According to ML-r2SCAN with HSE06 band edges, a vacant Cu site in monoclinic ordered CuGaTe0.5S1.5 [#5] (remark: further charges may be stable) has a (1-/0) level relative to the valence band maximum of 0.03 eV.

At the ML-r2SCAN with HSE06 band edges level, Al substituting for Sn in rhombohedral NiSnF6 [#148] (remark: further charges may be stable) shows a (1-/0) level relative to the valence band maximum of 2.52 eV.

At the ML-HSE06 level, Si substituting for As in hexagonal GaAs [#186] (remark: further charges may be stable) shows a (1-/0) level relative to the valence band maximum of 0.03 eV.

At the ML-HSE06 level, Li substituting for Mg in tetragonal MgAl2SiN4 [#121] (remark: further charges may be stable) shows a (1-/0) level relative to the valence band maximum of 1.05 eV.

At the ML-DD-RSH-CAM level, S substituting for Cl in rhombohedral ordered MgBr0.5Cl1.5 [#166] (remark: further charges may be stable) shows a (1-/0) level relative to the valence band maximum of 3.71 eV.

According to ML-r2SCAN+rVV10 with HSE06 band edges, Ni substituting for Mg in tetragonal MgSnSb2 [#122] (remark: further charges may be stable) has a (1-/0) level relative to the valence band maximum of 0.50 eV.

At the ML-HSE06 level, Sb on Ge's site in GeSe2 [P21/c] (remark: further charges may be stable) shows a (1-/0) level relative to the valence band maximum of 1.56 eV.

According to ML-DD-RSH-CAM, P substituting for S in tetragonal SrS3 [#113] (remark: further charges may be stable) has a (1-/0) level relative to the valence band maximum of 1.34 eV.